{"compound": "Cu3As2O", "space_group": "Pbam", "method": "ML-HSE06", "estimated band-gap energy [eV]": 0.00}
{"compound": "Ba6Bi2W3O18", "space_group": "R-3", "method": "ML-HSE06", "estimated band-gap energy [eV]": 3.14}
{"compound": "yttrium orthovanadate", "space_group": "P21/c", "method": "ML-HSE06", "estimated band-gap energy [eV]": 4.91}
{"compound": "UH4WS4O4", "space_group": "P-4m2", "method": "ML-HSE06", "estimated band-gap energy [eV]": 2.36}
{"compound": "CsBa2PuO5", "space_group": "Immm", "method": "ML-HSE06", "estimated band-gap energy [eV]": 3.11}
{"compound": "C10H7Br2HfO3Ni", "space_group": "P-1", "method": "ML-HSE06", "estimated band-gap energy [eV]": 3.09}
{"compound": "MgCd3Se4", "space_group": "P-43m", "method": "ML-DD-RSH-CAM with spin-orbit coupling", "estimated band-gap energy [eV]": 2.52}
{"compound": "Sc4TeS4", "space_group": "C2/m", "method": "ML-HSE06", "estimated band-gap energy [eV]": 0.00}